Surrogate-model predictions

* Si2N2O in Cmc21, Mn migration by the interstitial mechanism, orthorhombic, charge +3: surrogate r2SCAN migration barrier 0.67 eV
* GaAs in F-43m, Fe migration by the interstitial mechanism, zinc-blende, charge +2: ML-estimated r2SCAN migration barrier 0.55 eV
* rhombohedral yttrium oxide fluoride in R-3m, interstitial Pt (Pt_i) diffusion, q=+1: ML-estimated HSE06 migration barrier 1.63 eV
* 4H-carborundum in P63mc, interstitial Fe (Fe_i) diffusion, q=+3: estimated r2SCAN migration barrier 2.78 eV
* magnesium monoxide, interstitial Sb (Sb_i) diffusion, q=+3: ML-r2SCAN migration barrier 2.18 eV
* AlAs in F-43m, O migration by the interstitial mechanism, zinc-blende, charge -2: ML-r2SCAN migration barrier 2.04 eV
* wurtzite beryllium monoxide in P63mc, V_Be-mediated W_Be diffusion, q=+2: ML-r2SCAN migration barrier 3.01 eV
* GeO2 in P42/mnm, Ga migration by the interstitial mechanism, rutile, charge +1: ML-estimated r2SCAN migration barrier 0.8 eV
* diamond-cubic carbon in Fd-3m, interstitial Fe (Fe_i) diffusion, q=+2: ML-r2SCAN migration barrier 1.86 eV
* elemental silicon, V_Si-mediated Ru_Si diffusion, q=-2: surrogate HSE06 migration barrier 1.76 eV
* monoclinic zirconium oxide in P21/c, interstitial B (B_i) diffusion, q=-1: surrogate HSE06 migration barrier 1.75 eV
* anatase titanium(IV) oxide in I41/amd, interstitial Sb (Sb_i) diffusion, q=+3: ML-r2SCAN migration barrier 1.44 eV
* zinc-blende ZnS in F-43m, interstitial vanadium diffusion, q=0: ML-r2SCAN migration barrier 1.04 eV
* garnet Y3Al5O12 in Ia-3d, interstitial vanadium diffusion, q=+5: ML-r2SCAN migration barrier 1.48 eV
* aluminium nitride, interstitial Sr (Sr_i) diffusion, q=+2: surrogate r2SCAN migration barrier 1.1 eV
* SiO2 in P3221, Cr migration by the interstitial mechanism, α-quartz, charge +1: surrogate HSE06 migration barrier 0.31 eV
* θ-aluminium oxide in C2/m, interstitial C (C_i) diffusion, q=+2: estimated r2SCAN migration barrier 1.36 eV
* zircon-type ZrSiO4 in I41/amd, interstitial Sb (Sb_i) diffusion, q=+3: estimated r2SCAN migration barrier 1.55 eV
* ZnTe in F-43m, Ge migration by the interstitial mechanism, zinc-blende, charge -2: ML-predicted HSE06 migration barrier 0.98 eV
* CaF2 in Fm-3m, Pt migration by the interstitial mechanism, fluorite-type, charge +2: estimated r2SCAN migration barrier 2.25 eV
* HfSiO4 in I41/amd, B migration by the interstitial mechanism, zircon-type, charge +1: ML-r2SCAN migration barrier 1.25 eV
* ordered zinc-blende Si0.5Ge0.5 in F-43m, interstitial S (S_i) diffusion, q=+2: ML-predicted r2SCAN migration barrier 1.15 eV
* WC-type tantalum(III) nitride in P-6m2, V_Ta-mediated O_Ta diffusion: estimated r2SCAN migration barrier 3.8 eV
* metallic silver, V_Ag-mediated Ca_Ag diffusion: ML-predicted r2SCAN migration barrier 0.85 eV